Compound & Functional & Remark & Reversible work of separation per unit interface area [J/m^2] \\
\hline
bilayer FeI2 & ML-r2SCAN+rVV10 & this method failed a lab check & 0.22 \\
two-layer Ni$_2$BiTe$_2$ slab & ML-r2SCAN+rVV10 & this method failed a lab check & 0.44 \\
bilayer MgBiS3 & ML-r2SCAN+rVV10 & this method failed a lab check & 0.32 \\
two-layer CdPSe$_3$ slab & ML-r2SCAN+rVV10 & this method failed a lab check & 0.25 \\
two-layer V$_3$IrS$_8$ slab & ML-r2SCAN+rVV10 & this method failed a lab check & 0.37 \\
two-layer WI$_4$ slab & ML-r2SCAN+rVV10 & this method failed a lab check & 0.24 \\
two-layer MgCl$_2$ slab & ML-r2SCAN+rVV10 & this method failed a lab check & 0.17 \\
two-layer PbBi$_2$Se$_4$ slab & ML-r2SCAN+rVV10 & this method failed a lab check & 0.29 \\